Machine-learning estimates, not calculations

{"formula": "polar orthorhombic HfO2", "sg": "No. 29", "case": "pair made of In at the Hf position and C at the O position", "xc": "ML-estimated HSE06", "remark": "shallow levels aren't counted", "transition level above valence band (+3/+1) [eV]": 3.11}
{"formula": "4H-SiC", "case": "pair made of a N interstitial and Te at the Si position", "xc": "ML-HSE06", "binding energy (positive if they attract) (Fermi level at the conduction band's bottom) [eV]": 0.69}
{"formula": "corundum Al2O3", "case": "diffusion of interstitial Sb, q=+3", "xc": "ML-predicted r2SCAN", "migration barrier [eV]": 3.17}